ML estimates.

monoclinic Sc2HfZrN4 in P2/m
functional: ML-r2SCAN
average acoustic velocity: 5.44 km s⁻¹

orthorhombic LaY2CoPd2Sn3 in Amm2
functional: ML-r2SCAN
average acoustic velocity: 2.66 km s⁻¹

orthorhombic CuGa2Si2 in Imm2
functional: ML-r2SCAN
average acoustic velocity: 3.19 km s⁻¹

KRa3NbO6 in R-3c
functional: ML-r2SCAN
average acoustic velocity: 2.50 km s⁻¹

Ca2Ni4As3P in P-4m2
functional: ML-r2SCAN
average acoustic velocity: 3.02 km s⁻¹

cubic Cu3Au2S2 in I213
functional: ML-r2SCAN
average acoustic velocity: 1.37 km s⁻¹

Ca3YTi8Ag4Au16 in R-3m
functional: ML-r2SCAN
average acoustic velocity: 1.92 km s⁻¹

tetragonal Y2Ag7Ga3 in P-4
functional: ML-r2SCAN
average acoustic velocity: 2.14 km s⁻¹

Ca8Al6GaCu in I41/acd
functional: ML-r2SCAN
average acoustic velocity: 3.61 km s⁻¹

monoclinic Mg2MnSc3S8 in C2/m
functional: ML-r2SCAN
average acoustic velocity: 3.43 km s⁻¹

cubic Ca2RhNbO6 in Fm-3m
functional: ML-r2SCAN
average acoustic velocity: 4.59 km s⁻¹

Hf2GaIn3 in R3c
functional: ML-r2SCAN
average acoustic velocity: 2.57 km s⁻¹

orthorhombic La3RuAg in Pnma
functional: ML-r2SCAN+rVV10
average acoustic velocity: 1.49 km s⁻¹

monoclinic Mo6OF11 in Cm
functional: ML-r2SCAN+U
average acoustic velocity: 2.25 km s⁻¹

monoclinic Co6OBr11 in Cm
functional: ML-r2SCAN+U
average acoustic velocity: 1.77 km s⁻¹

tetragonal Li2PdH4 in I4/mmm
functional: ML-r2SCAN
average acoustic velocity: 2.78 km s⁻¹